| crystal | space group | functional | highest plasma frequency [eV] |
|---|---|---|---|
| CaZn2Ga13Ag15 | R-3m, rhombohedral | ML-r2SCAN | 5.59 |
| Ba6Sr3AlCu3As4 | P-1, triclinic | ML-r2SCAN | 1.60 |